# Surrogate-model predictions (not first-principles results)

Compound & Symmetry & Case & Method & Result \\
\hline
La2CoSnO6 & P21/c & - & ML-r2SCAN+U & electron effective mass 5 m_e \\
La2Ir & I4/mmm & (001) surface & ML-r2SCAN+rVV10 & surface energy 0.6 J/m2 \\